A fitted model's guesses for materials that may not exist (not calculations).

| formula | space group | system | functional | remark | result |
|---|---|---|---|---|---|
| a-(HfO₂)₀.₆₂₉(Ta₂O₅)₀.₁₄₃(WO₃)₀.₂₂₉ | - | - | ML-r2SCAN+rVV10 | a learned potential made the glass | ΔEf -3.17 eV/atom |
| Mg3ZnPd3Au | P3m1 | - | ML-r2SCAN meta-GGA | - | modulus of rigidity (G) 29.0 GPa |
| amorphous Ga45La30W13Mo12 oxide | - | - | ML-r2SCAN meta-GGA | a learned potential made the glass | dielectric constant κ (static) 15.5 |
| triclinic Gd₂Sc₃H₅S₆O₄ | #2 | - | ML-r2SCAN+rVV10 | without LO-TO splitting | highest-frequency Γ mode without LO–TO splitting 3259 cm^-1 |
| Be2Hf7O16 | Fm-3m | Ti on Hf's site | an ML model of the study of a defect (r2SCAN, against HSE06's band edges) | further charges may be stable | mid-gap defect formation energy in the most favourable chemical-potential limit 0.68 eV |
| body-centered cubic niobium | - | isolated Sb solute atom | ML-r2SCAN meta-GGA | - | heat of solution ΔH_sol from the pure element -1.06 eV |
| bilayer of Ni(OH)₂ | - | - | ML-r2SCAN+rVV10 | this method failed a lab check | W_sep 0.643 J m⁻² |
| amorphous B67H17C10N6 at 2.464 g/cm³ | - | - | ML-r2SCAN+rVV10 | a learned potential made the glass | ΔEf 0.12 eV/atom |
| Ga2F5 | I4/m | (120) surface | ML-r2SCAN meta-GGA | - | valence band maximum below the vacuum level 8.03 eV |
| cadmium telluride (110) covered by hexagonal lanthanum (0001) | - | - | ML-r2SCAN+rVV10 with HSE06 band edges | this method failed a lab check | n-SBH 0.00 eV |
| monoclinic Mo₉Se₆S₁₁ | #12 | - | ML-r2SCAN+rVV10 | - | K0 53 GPa |
| rhombohedral strontium cyanamide (SrCN₂) | #166 | Li(Sr) defect | ML-r2SCAN with HSE06 band edges | further charges may be stable | acceptor ionization energy (0/-) 1.06 eV |